Machine-learning estimates, not calculations

crystal, symmetry, system, functional, result
m-ZrO2, -, complex of P substituting for O and a vacancy on the Zr sublattice at nearest-neighbour separation, surrogate HSE06, reaction energy gain for P_O(+5) + v_Zr(0) → P_O–v_Zr(+5) 6.94 eV
wurtzite GaN, -, As on Ga's site next to Na on Ga's site, ML-predicted HSE06, "binding energy, neutral complex from neutral partners 5.45 eV"
monoclinic HfO2, -, first-neighbour pair formed by one Y atom in place of a host Hf atom and an extra N atom between lattice sites, ML-estimated HSE06, pair binding energy for a Fermi level at the conduction band's bottom -0.35 eV
zinc-blende AlAs, -, Mg on Al's site next to Na on Al's site, ML-estimated HSE06, energy released by the reaction Mg_Al(-1) + Na_Al(0) → Mg_Al–Na_Al(-1) 0.13 eV
rutile TiO2, P42/mnm, nearest-neighbour pair of a single Ge atom replacing Ti and interstitial Be, ML-estimated HSE06, binding energy of the complex formed via Ge_Ti(0) + Be_i(+2) → Ge_Ti–Be_i(+2) 0.11 eV
wurtzite AlN, -, single Fe atom replacing Al as a nearest neighbour of the Cl-on-N substitution, estimated HSE06, binding energy (positive if they attract) (Cl_N(0) + Fe_Al(-1) → Cl_N–Fe_Al(-1)) 1.07 eV
ZrSiO4, I41/amd, substitutional chlorine on the oxygen sublattice next to a cobalt atom at an interstitial site, estimated HSE06, fixed-charge binding energy (q = -1) 0.73 eV
rhombohedral perovskite LAO, -, vanadium interstitial neighboring a lanthanum vacancy defect, estimated HSE, binding energy (positive if they attract) (v_La(-3) + vanadium_i(+2) → v_La–vanadium_i(-1)) 2.85 eV
4H-SiC, P63mc, first-neighbour pair formed by Zn at a site normally held by Si and substitutional Al on the C site, ML-estimated HSE06, binding energy of the neutral pair 2.74 eV
cubic Y2O3, -, "nearest-neighbor pair of an extra, interstitial K atom and As at an O site", surrogate HSE06, fixed-charge binding energy (q = +1) 0.27 eV
A-La2O3, -, one Be atom in place of a host La atom as a nearest neighbour of the C_O substitutional defect, ML-predicted HSE06, fixed-charge binding energy (q = +3) 3 eV
zinc-blende GaAs, -, single Y atom replacing Ga in the first coordination shell of a single C atom replacing Ga, estimated HSE06, binding energy (Fermi level at the conduction band's bottom) 0.5 eV
HfZrO4, Pc, "Ge in place of one Hf atom paired with Si at a Hf site, an ordered alloy", surrogate HSE06, pair binding energy (Ge_Hf(-2) + Si_Hf(0) → Ge_Hf–Si_Hf(-2)) 0.69 eV
α-Al2O3, -, S on the O site paired with a Li_i interstitial, estimated HSE06, binding energy of the complex formed via S_O(+1) + Li_i(+1) → S_O–Li_i(+2) -0.16 eV
α-quartz SiO2, -, Sn on the Si sublattice and one N atom in an interstitial position on neighbouring sites, ML-estimated HSE06, defect-pair binding energy for Sn_Si(0) + N_i(-1) → Sn_Si–N_i(-1) 0.67 eV
C, Fd-3m, substitutional Te on the C site with Te at a site normally held by C as its nearest neighbour, ML-predicted HSE06, charge-neutral pair binding energy 0.91 eV